Estimates, from a fitted model

# ML-estimated energy gap [electron volts]; ML-estimated thermal conductivity [W/m·K]
Tl2In0.94Ge0.06GaSe4: 1.59 0.455
CaGeN2 (Fm-3m): 3.35 11.6
Te2Ag3Rh0.46Au0.54: 0.34 0.256
Br2O9Sb2Zn: 3.54 1.81
NdAl2.25Ga0.75Pb2O8: 3.92 1.66
Ba2InLaO5: 3.85 1.61
Ba2V2.91P0.09HO9: 1.76 1.47
CuBiSe0.78S0.22O: 0.83 0.80
Ag3Se3Tb: 1.08 0.447
Cl15CrCs4CuIn2: 2.46 0.60
Zr0.25Ti0.75S2: 0.78 3.82
Au5Cd8FO15: 2.14 2.39
Er2MnOS6Te2: 1.34 1.23
AgAl0.1Ga0.9O2: 2.62 4.20
BBr2Cd0.2KO3Zn1.8: 5.75 1.83
Mn3Cu2Bi2S8: 1.03 0.86
GeMgSe4Sr: 2.41 1.04
Fe0.9Co0.1Se2: 0.76 3.49
Zn0.3Cd0.7Te: 1.70 2.57
Rb2PbBr3Cl3: 2.35 0.486
NaTlTe2 (I4/mcm): 0.74 0.56
MnS2Zn: 3.35 5.01
Te9Tl6Tm2Y2: 0.81 0.61
LiRuBr4: 1.33 1.47
C14Ir12Pb3Si2: 1.15 11.5
RbLi2FeCl6: 2.29 1.26
Sn0.86Ta0.14O2: 4.09 22.5
Al2N3Nb5O14Sr3: 2.47 1.97
ZrNCl0.92F0.08: 2.82 6.1
Ca3Mo2S7: 1.34 2.18
Cl4H8PdTa2 (P4/mmm): 2.82 2.26
Cl10NbSb6: 1.70 0.80